Note: every value here is a machine-learned estimate of the named method's result; none was calculated or measured. Some random noise has been added.

Using surrogate HSE06, we find that the incremental binding energy (separate cluster and interstitial minus the combined complex, all neutral) for the vacancy-dopant cluster Ga3V in Ge with the Pd_i defect attached is 2.96 eV.
Surrogate HSE06 predicts the binding energy (positive if they attract) (between neutral defects) for the (F_Si + Ga_Si) complex in diamond cubic silicon (Fd-3m) to be about 1.7 eV.
In surrogate HSE06, the sequential binding energy (energy with which the preformed neutral cluster holds one further neutral interstitial) associated with a single Bi2V defect in Si with the Al_i defect attached is 3.93 eV.
In surrogate HSE06, the trapping energy (energy released when the neutral cluster binds one more neutral interstitial) associated with interstitial F trapped by a vacancy whose nearest neighbours include four Al in diamond-cubic germanium is 3.16 eV.
Surrogate HSE06 predicts the total vacancy-dopant binding energy for a cluster of three N and one Be substituted next to a vacancy in diamond cubic Si (Fd-3m) (remark: all defects neutral) to be 9.0 eV.
The short answer is that the surrogate HSE06 pair binding energy (energy cost of separating the pair) for neutral defects for the Ga–Sc complex (Ga_Si–Sc_Si) in Si-I is 0.51 eV.
Surrogate HSE06 association energy (> 0 is attractive) for neutral pair from neutral constituents for the complex formed by a Na-for-Si substitution and Ta at an interstitial site in zinc blende Si0.5Ge0.5 (long-range-ordered alloy): about 2.45 eV.
